# Approximate values from a learned model for real and hypothetical materials

We ran ML-r2SCAN on Zn2SnSiAs4 (No. 82) and found that its maximum thickness-shear-mode (TSM) coupling coefficient k² is 0.1 %.
We ran ML-r2SCAN and HSE06 on La6AlZn2BiS14 (No. 81) and found that its maximum thickness-shear-mode (TSM) coupling coefficient k² is 6.5 %.
When Ag2HgGeS4 (No. 121) is calculated with ML-r2SCAN, the maximum thickness-shear-mode (TSM) coupling coefficient k² is 7.8 %.
We ran ML-r2SCAN on SrMgB2O5 (C2) and found that its maximum thickness-shear-mode (TSM) coupling coefficient k² is 7.2 %.